Neural-network predictions for materials that may not exist (not calculations)

Task: estimate the ML-r2SCAN+rVV10 result for I41/amd TaBO4(100) on P-4m2 CdZnTe2(100) [zincblende (110)], fit 2 (remark: this method failed a lab check).
Answer: work of separation 0.5 J/m²

Q: What does ML-r2SCAN+rVV10 give for P4<sub>2</sub>/mnm tantalum dioxide (110) on a Pnnm ruthenium diantimonide (110) substrate (remark: this method failed a lab check)?
A: The work of separation is 0.9 J/m².

Task: estimate the ML-DFT-HSE06 result for the (010) surface of CsGeON [Pca21] (from the bulk band edges).
Answer: ionization potential 3.2 eV

Q: What does ML-DD-RSH-CAM give for Er on the Sr site (Er<sub>Sr</sub>) in monoclinic double perovskite MoCaSr<sub>2</sub>O<sub>6</sub> (remark: further charges may be stable; 4f levels left out)?
A: The transition level above valence band (0/-1) is 4.9 eV.